Surrogate-model predictions

| formula | symmetry | case | theory | remark | result |
|---|---|---|---|---|---|
| HfO2 | Pca21, orthorhombic | complex of a substitutional Al impurity at the Hf site and a substitutional P impurity at the O site | estimated HSE06 | shallow levels aren't counted | transition level (+6/+4) below Ec 4.64 eV |
| bixbyite In2O3 | Ia-3 | Sn on In's site next to interstitial C | estimated HSE06 | shallow levels aren't counted | transition level (+3/+1) below Ec 0.5 eV |